Surrogate-model predictions

Within estimated DFT-HSE06, Cl on F's site next to interstitial H in CaF2 [Fm-3m] (remark: shallow levels aren't counted) is found to have a (+3/+2) charge transition level above the VBM of 0.58 eV.
Within surrogate DFT-HSE06, Ba on Ga's site next to interstitial Cu in beta-Ga2O3 [C2/m] (remark: shallow levels aren't counted) is found to have a (+2/+1) charge transition level above the VBM of 0.6 eV.
The S(O)–Zr(Al) pair in sapphire (Al2O3) was studied in ML-DFT-HSE06, where its association energy (positive if bound) for neutral pair from neutral constituents equals 0.31 eV.
Within surrogate DFT-r2SCAN, Ta interstitial migration in monoclinic ZrO2 [#14] (monoclinic, charge state 0) is found to have a migration barrier of 2.61 eV.
The Mg(Sn)–Va(Sn) pair in tetragonal rutile SnO2 was studied in ML-DFT-HSE06 (remark: shallow levels aren't counted), where its (−1/−2) charge transition level above the VBM equals 1.79 eV.
Within ML-predicted DFT-HSE06, the F(O)–Cu(i) pair in m-HfO2 (remark: shallow levels aren't counted) is found to have a (0/−2) charge transition level above the VBM of 5.37 eV.
The Ti(W)–Y(W) pair in 2H-WS2 was studied in estimated DFT-HSE06, where its association energy (positive if bound) for Fermi level at the conduction band minimum equals -1.65 eV.
Within ML-estimated DFT-HSE06, B on Si's site next to Cd on Si's site in α-quartz SiO2 [P3221] is found to have an association energy (positive if bound) for B(Si)^-1 + Cd(Si)^-2 ⇌ (B(Si)-Cd(Si))^-3 of -1.57 eV.
The Mg(Ga)–Sb(Ga) pair in hexagonal GaN was studied in surrogate DFT-HSE06, where its association energy (positive if bound) for neutral pair from neutral constituents equals 3.97 eV.
The Cl(N)–Li(i) pair in cubic BN [#216] was studied in ML-estimated DFT-HSE06 (remark: shallow levels aren't counted), where its (+3/+1) charge transition level below the CBM equals 2.57 eV.
Within ML-DFT-HSE06, the Au(Si)–H(i) pair in 4H-SiC is found to have an association energy (positive if bound) for Au(Si)^-2 + H(i)^+1 ⇌ (Au(Si)-H(i))^-1 of 2.42 eV.
The Mg(Hf)–Zn(Hf) pair in monoclinic ordered Hf0.5Zr0.5O2 [#7] (ordered alloy) was studied in ML-DFT-HSE06 (remark: shallow levels aren't counted), where its (−2/−4) charge transition level above the VBM equals 1.83 eV.
Re on Ga's site next to interstitial Cu in zinc-blende GaSb [F-43m] was studied in estimated DFT-HSE06, where its association energy (positive if bound) for neutral pair from neutral constituents equals 0.59 eV.
The Nb(Si)–Na(i) pair in diamond cubic Si [#227] was studied in ML-DFT-HSE06, where its association energy (positive if bound) for Nb(Si)^+1 + Na(i)^+1 ⇌ (Nb(Si)-Na(i))^+2 equals -0.16 eV.
The La(Zr)–Va(Si) pair in tetragonal ZrSiO4 [#141] was studied in surrogate DFT-HSE06 (remark: shallow levels aren't counted), where its (−1/−2) charge transition level above the VBM equals 2.57 eV.
Within ML-predicted DFT-HSE06, the S(O)–Zr(La) pair in hexagonal La2O3 [#164] is found to have an association energy (positive if bound) for Fermi level at the conduction band minimum of 0.73 eV.